Machine-learning estimates, not calculations

Calculations on La(Al) diffusing via V(Al) in fcc Al with surrogate r2SCAN yield a diffusion barrier of 1.78 eV.
Calculations on the 1NN complex of one Zr atom in place of a host Ca atom with Ta at a site normally held by Ca in α-CaF2 with ML-predicted HSE06 (remark: shallow levels aren't counted) yield a +2/+1 level, VBM-referenced of 7.17 eV.
With ML-estimated HSE06, we obtain for an O atom occupying a Si site next to a H_i interstitial in diamond cubic Si in Fd-3m an energy lowering upon pairing, O_Si(0) + H_i(-1) → O_Si–H_i(-1) of 1.79 eV.
Calculations on a scandium atom occupying a silicon site next to interstitial hydrogen in hafnon, HfSiO4 with ML-estimated HSE06 (remark: shallow levels aren't counted) yield a 0/-2 charge-state transition energy above the VBM of 5.18 eV.
With surrogate HSE06, we obtain for a complex of Re replacing a La atom and a missing O atom in A-La2O3 an energy lowering upon pairing, Re_La(-3) + v_O(0) → Re_La–v_O(-3) of 1.03 eV.
With estimated HSE06, we obtain for a nearest-neighbor pair of titanium replacing a silicon atom and scandium replacing a carbon atom in 4H-SiC a binding energy (positive if they attract) (Sc_C(-1) + Ti_Si(0) → Sc_C–Ti_Si(-1)) of 0.67 eV.
With ML-HSE06, we obtain for the nearest-neighbour configuration of the C-on-O substitution and Lu at a site normally held by Al in alpha-Al2O3 in R-3c (remark: shallow levels aren't counted) a transition level above valence band (+1/0) of 3.09 eV.
With ML-estimated HSE06, we obtain for the S_O-Ta_Sn pair in rutile SnO2 in P42/mnm (remark: shallow levels aren't counted) a +3/+1 level relative to the VBM of 1.04 eV.
Calculations on the nearest-neighbour pair of P at a site normally held by O and Ta substituting for Hf in monoclinic HfO2 with estimated HSE06 (remark: shallow levels aren't counted) yield a +4/+2 charge-state transition energy above the VBM of 2.1 eV.
With ML-HSE06, we obtain for the Se_O-Ti_Mg pair in rock-salt MgO a binding energy (positive if they attract) (Fermi level at mid-gap) of 0.42 eV.
Calculations on a complex of W on the Ti site and W replacing a Ti atom in anatase TiO2 with ML-predicted HSE06 yield a binding energy of the pair in charge state +3 of -0.06 eV.
With estimated HSE06, we obtain for Mg occupying one Si site in the first coordination shell of an extra O atom between lattice sites in alpha-quartz SiO2 (remark: shallow levels aren't counted) a ε(+2/+1) referenced to the valence band edge of 0.98 eV.
With ML-HSE06, we obtain for N on Ge's site next to interstitial Li in Ge-I a binding energy (positive if they attract) (between neutral defects) of 1.35 eV.
Calculations on F_i in Rh in Fm-3m (fcc) with ML-r2SCAN yield a rate-limiting migration barrier of 0.85 eV.
Calculations on vanadium at an interstitial site next to Sn substituting for In in c-indium oxide with surrogate DFT-HSE06 (remark: shallow levels aren't counted) yield a (3+/2+) defect level above the top of the valence band of 1.99 eV.
With surrogate r2SCAN, we obtain for S_i^+2 in GaN (wurtzite) a migration barrier of 1.27 eV.
Calculations on the -2 state of interstitial Si atoms in Hf0.5Zr0.5O2 in hafnia's polar orthorhombic form, with Hf and Zr in alternate (001) planes with surrogate r2SCAN yield a migration energy of 0.92 eV.
With estimated HSE06, we obtain for Ca on B's site next to Hf on B's site in h-BN in P63/mmc a neutral complex dissociation energy of 3.72 eV.
Calculations on one S atom in place of a host N atom and Nb substituting for Al side by side in w-AlN with ML-predicted HSE06 (remark: shallow levels aren't counted) yield a ε(0/-1) above the valence band maximum of 4.87 eV.
Calculations on Cl interstitial in charge state -1 in MoS2 in P63/mmc (bulk 2H) with ML-r2SCAN yield a migration barrier of 0.83 eV.
Calculations on a nearest-neighbor pair of a N_As substitution and a Mo_Ga substitution in In0.5Ga0.5As, with In and Ga in alternate (001) planes (the real alloy is mostly random) with ML-estimated HSE06 yield a complex binding energy with E_F at mid-gap of 0.23 eV.
With ML-estimated HSE06, we obtain for a complex of a strontium atom occupying a gallium site and zirconium in place of one gallium atom in InGaZnO4 in P2/m (an ordered alloy) a E_B (neutral) of 2.77 eV.
Calculations on the Si_Ga-Si_O pair in β-Ga2O3 with estimated HSE06 (remark: shallow levels aren't counted) yield a transition level above valence band (+1/0) of 3.12 eV.
Calculations on interstitial W diffusion in ZnTe in F-43m (zinc-blende, charge +2) with estimated r2SCAN yield an energy barrier for diffusion (excluding formation) of 1.21 eV.
With ML-estimated HSE06, we obtain for the Y_Zr-Zn_Zr pair in monoclinic ZrO2 in P21/c a binding energy evaluated at the host's own trapped hole's level of 0.82 eV.
With estimated r2SCAN, we obtain for the In_Zn-V_Zn pair in the -1 charge state in ZnO in P63mc (wurtzite) a kinetic barrier to long-range diffusion of 1.21 eV.
Calculations on the first-neighbour pair formed by substitutional Sb on the In site and an extra Co atom between lattice sites in ZB InP with ML-predicted HSE06 (remark: shallow levels aren't counted) yield a +3/+2 level relative to the VBM of 0.38 eV.
With estimated HSE06, we obtain for the V_O-C_i pair in rutile GeO2 in P42/mnm (remark: shallow levels aren't counted) a ε(+6/+4) referenced to the valence band edge of 0.28 eV.
With ML-HSE06, we obtain for Br on O's site next to W on Si's site in zircon, ZrSiO4 a binding energy (Fermi level at the valence band's top) of -0.75 eV.
With ML-estimated HSE06, we obtain for an In_Zn substitution next to Nb at a Zn site in cubic ZnS a charge-conserving binding energy for In_Zn(+1) + Nb_Zn(0) → In_Zn–Nb_Zn(+1) of 0.14 eV.
With ML-HSE06, we obtain for beryllium at a gallium site paired with calcium at a gallium site in zinc-blende GaAs in F-43m a binding energy for Be_Ga(-1) + Ca_Ga(-1) → Be_Ga–Ca_Ga(-2) of -0.17 eV.
With estimated HSE06, we obtain for a single C interstitial directly beside C occupying one Be site in wurtzite BeO a neutral-state association energy of 4.8 eV.